Machine-learning estimates, not calculations

1. Ta(110) on ErSb(100): estimated r2SCAN+rVV10 work of separation 2.5 J/m²
2. SmRh(110) on Zn<sub>2</sub>PN<sub>3</sub>(100): estimated r2SCAN+rVV10 (remark: this method failed a lab check: work of separation) work of separation 2.1 J/m²
3. P6/mmm CoSn(0001) on Cmcm ZrSi2(010): estimated r2SCAN+rVV10 work of separation 4.3 J/m²
4. Pmmn Ag3Sn(021) on P42/mnm MgF2(100): estimated r2SCAN+rVV10 (remark: this method failed a lab check: work of separation) work of separation 0.4 J/m²
5. P63/mmc Dy(10-11) on C2221 Y3TaO7(110): estimated r2SCAN+rVV10 (remark: this method failed a lab check: work of separation) work of separation 2.1 J/m²
6. Fm-3m Co(110) on Ama2 Sr2SnS4(100): estimated r2SCAN+rVV10 (remark: this method failed a lab check: work of separation) work of separation 1.5 J/m²
7. P-6m2 WC(10-11) on Pm-3m VIr3(100): estimated r2SCAN+rVV10 work of separation 5.6 J/m²
8. Pm-3m ScPt3(100) on Fm-3m PbS(100): estimated r2SCAN+rVV10 (remark: this method failed a lab check: work of separation) work of separation 1.9 J/m²
9. YGe<sub>3</sub>(010) on NbIr<sub>3</sub>(100): estimated r2SCAN+rVV10 work of separation 5 J/m²
10. Pnma Ru2Si(010) on P-1 HfZrO4(001) [baddeleyite (001)]: estimated r2SCAN+rVV10 (remark: this method failed a lab check: work of separation) work of separation 1.7 J/m²
11. TiB(001) on K<sub>2</sub>O(110): estimated r2SCAN+rVV10 (remark: this method failed a lab check: work of separation) work of separation 2 J/m²
12. α-MoB-structured WB(110)–Pd(111) interface: estimated r2SCAN+rVV10 (remark: this method has passed no lab check, and failed one on pairs that react) work of separation 4 J/m²
13. V<sub>3</sub>S(110) on Mo<sub>3</sub>Ge(100): estimated r2SCAN+rVV10 work of separation 3.8 J/m²
14. Pnma PdSi(101) on Pnma PtSi(011): estimated r2SCAN+rVV10 work of separation 2.2 J/m²
15. P6/mmm VB2(10-12) on I-42m Cu2HgSiTe4(001): estimated r2SCAN+rVV10 (remark: this method failed a lab check: work of separation) work of separation 2.1 J/m²
16. VRh<sub>3</sub>(111) on YCu<sub>5</sub>(11-21): estimated r2SCAN+rVV10 work of separation 3.9 J/m²
17. SiS<sub>2</sub>(010) on CaCN<sub>2</sub>(01-12): estimated r2SCAN+rVV10 work of separation 0.2 J/m²
18. RhTe(10-10) on PtSi(011): estimated r2SCAN+rVV10 work of separation 1.9 J/m²
19. LaMg(110) on rhombohedral LaAlO<sub>3</sub>(11-20): estimated r2SCAN+rVV10 (remark: this method failed a lab check: work of separation) work of separation 2.3 J/m²
20. HfSi(210) on Mo<sub>5</sub>Ge<sub>3</sub>(110): estimated r2SCAN+rVV10 work of separation 3.2 J/m²
21. TaSi<sub>2</sub>(10-11) on ErMg(111): estimated r2SCAN+rVV10 work of separation 3.1 J/m²
22. Ir<sub>4</sub>Si<sub>5</sub>(001) on β-Co(110): estimated r2SCAN+rVV10 work of separation 4.5 J/m²
23. MnPt(001) on Ti<sub>2</sub>InN(0001): estimated r2SCAN+rVV10 work of separation 4.2 J/m²
24. Sm(0001) on NdZn(100): estimated r2SCAN+rVV10 work of separation 2.2 J/m²
25. body-centered cubic W(110) on MgGeO<sub>3</sub>(11-1): estimated r2SCAN+rVV10 (remark: this method failed a lab check: work of separation) work of separation 2 J/m²
26. Rh(100) on CoGe<sub>2</sub>(201): estimated r2SCAN+rVV10 work of separation 4.2 J/m²
27. Pd<sub>3</sub>Sn(100) on β-Co(100): estimated r2SCAN+rVV10 work of separation 3.6 J/m²
28. Rh(110) on SrS(100): estimated r2SCAN+rVV10 (remark: this method failed a lab check: work of separation) work of separation 1.5 J/m²
29. BiInO<sub>3</sub>(110) on BaWO<sub>4</sub>(001): estimated r2SCAN+rVV10 work of separation 0.5 J/m²
30. I41/amd Sn(110) on P4/mmm Ca3BN3(110): estimated r2SCAN+rVV10 (remark: this method failed a lab check: work of separation) work of separation 0.9 J/m²
31. Ni<sub>3</sub>Ge(110) on Li<sub>2</sub>S(111): estimated r2SCAN+rVV10 (remark: this method failed a lab check: work of separation) work of separation 1.8 J/m²
32. P63/mmc Sm(0001) on P63/mmc InSe(0001): estimated r2SCAN+rVV10 (remark: this method failed a lab check: work of separation) work of separation 2.1 J/m²